Surrogate-model predictions

At the surrogate r2SCAN+rVV10 level, Pmc21 InGaN2(110) [wurtzite (10-10)] on R-3m RbLuO2(10-14) shows a work of separation of 0.97 J/m².
According to surrogate r2SCAN+rVV10, Fm-3m Ir2P(110) on Fm-3m K2Se(110) (remark: this method failed a lab check: work of separation) has a work of separation of 1.03 J/m².
At the surrogate r2SCAN+rVV10 level, Fm-3m YH2(111) on P-3m1 SrMg2Sb2(0001) (remark: this method failed a lab check: work of separation) shows a work of separation of 0.85 J/m².
At the surrogate r2SCAN+rVV10 level, LiZn(111) deposited on MgI2(0001) (remark: this method failed a lab check: work of separation) shows a work of separation of 0.3 J/m².
At the surrogate r2SCAN+rVV10 level, MnBi(10-10) deposited on Pt(100) shows a work of separation of 3.48 J/m².
According to surrogate r2SCAN+rVV10, SrMg(100) deposited on SnSe(100) [Pnma] (remark: this method failed a lab check: work of separation) has a work of separation of 1.29 J/m².
According to surrogate r2SCAN+rVV10, YH2(111) deposited on HoTe(100) has a work of separation of 1 J/m².
According to surrogate r2SCAN+rVV10, Al(001) in contact with N-terminated MoN(11−20) (remark: this method has passed no lab check, and failed one on pairs that react) has a work of separation of 1.97 J/m².
According to surrogate r2SCAN+rVV10, MgO(100) deposited on BiCuS2(001) has a work of separation of 0.45 J/m².
According to surrogate r2SCAN+rVV10, Pm-3m BaZrO3(100) on Ia-3 AgSbF6(100) has a work of separation of 1.1 J/m².
According to surrogate r2SCAN+rVV10, Pt(001) in contact with WO2(100) (remark: this method has passed no lab check, and failed one on pairs that react) has a work of separation of 2.26 J/m².
According to surrogate r2SCAN+rVV10, Co2MnSi(111) deposited on ScGe(010) has a work of separation of 3.18 J/m².
According to surrogate r2SCAN+rVV10, YB2(10-11) deposited on RuSb2(101) (remark: this method failed a lab check: work of separation) has a work of separation of 2.45 J/m².
According to surrogate r2SCAN+rVV10, CaNb2O4(011) deposited on SnO2(110) has a work of separation of 2.26 J/m².
According to surrogate r2SCAN+rVV10, Cu(100) deposited on SrCaGe(101) (remark: this method failed a lab check: work of separation) has a work of separation of 1.84 J/m².
According to surrogate r2SCAN+rVV10, YGe3(010) deposited on RuO2(110) has a work of separation of 3.5 J/m².